Estimates for ideal, clean interfaces

Compound & Method & Remark & Result \\
\hline
Pm-3m LaAlO3(110) on Pa-3 ZnSe2(110) & ML-predicted r2SCAN+rVV10 & - & ideal work of separation (W_sep) 0.75 J m-2 \\
F-43m AgI(110) on I-42d ZnSnSb2(110) & ML-predicted r2SCAN+rVV10 & - & ideal work of separation (W_sep) 0.69 J m-2 \\
Pm-3n Nb3Te (111)/P63/mmc BN (0001) stack & ML-predicted r2SCAN+rVV10 & this method failed a lab check: work of separation & ideal work of separation (W_sep) 0.66 J m-2 \\
Pnma Pd3B (001)/F-43m ZnS (110) stack & ML-predicted r2SCAN+rVV10 & this method failed a lab check: work of separation & ideal work of separation (W_sep) 1.3 J m-2 \\
Pm-3m Pd3Sn (111)/P-3m1 MgI2 (0001) stack & ML-predicted r2SCAN+rVV10 & this method failed a lab check: work of separation & ideal work of separation (W_sep) 0.39 J m-2 \\
Pm-3m Sr3SnO (110)/P2/c ScTaO4 (110) stack & ML-predicted r2SCAN+rVV10 & this method failed a lab check: work of separation & ideal work of separation (W_sep) 1.39 J m-2 \\
Pm-3n Mo3Si (100)/P4/nmm TaMoN (001) stack & ML-predicted r2SCAN+rVV10 & - & ideal work of separation (W_sep) 2.29 J m-2 \\
Im-3m Mo (110)/Cmc21 Rb2Se3 (010) stack & ML-predicted r2SCAN+rVV10 & this method failed a lab check: work of separation & ideal work of separation (W_sep) 2.17 J m-2 \\
R-3m Ba3Nb2O8(0001) on P63/mmc Na3As(0001) & ML-predicted r2SCAN+rVV10 & - & ideal work of separation (W_sep) 0.91 J m-2 \\
F-43m GaAs (100)/P4/nmm LaOBr (001) stack & ML-predicted r2SCAN+rVV10 & - & ideal work of separation (W_sep) 0.43 J m-2 \\
Pm-3m TmAu (110)/R-3c AlF3 (11-20) stack & ML-predicted r2SCAN+rVV10 & this method failed a lab check: work of separation & ideal work of separation (W_sep) 1.32 J m-2 \\
F-43m InP (110)/F-43m GaSb (100) stack & ML-predicted r2SCAN+rVV10 & - & ideal work of separation (W_sep) 1.13 J m-2 \\
Zn (0001)–Nb-terminated NbB2 (0001) interface & ML-predicted r2SCAN+rVV10 & this method has passed no lab check, and failed one on pairs that react & separation work 3.43 J m-2 \\
Fd-3m LaRh2 (110)/Fd-3m YPt2 (110) stack & ML-predicted r2SCAN+rVV10 & - & ideal work of separation (W_sep) 4.08 J m-2 \\
P42/mnm RuO2(101) on I4/mcm CoSn2(110) & ML-predicted r2SCAN+rVV10 & - & ideal work of separation (W_sep) 1.9 J m-2 \\
Pm-3m RbGeI3(100) on I4/mmm CaO2(001) & ML-predicted r2SCAN+rVV10 & - & ideal work of separation (W_sep) 0.23 J m-2 \\